Approximate values from a learned model for materials that may not exist (not simulated directly).

cubic In<sub>12</sub>Ge<sub>3</sub>As<sub>6</sub>Se<sub>2</sub>O (No. 225), (321) face | ML-r²SCAN | surface energy: 0.5 J/m2
rhombohedral Fr<sub>2</sub>KGa<sub>3</sub>F<sub>12</sub> (No. 166), (01-18) face | ML-r²SCAN | surface energy: 0.4 J/m2
C5H8N2O2 (Pnma), (102) surface | ML-r2SCAN+rVV10 | surface energy: 0.2 J/m2
orthorhombic Na<sub>2</sub>Zr<sub>2</sub>Al<sub>4</sub>O<sub>11</sub> (No. 60), (121) face | ML-r²SCAN | surface energy: 1.4 J/m2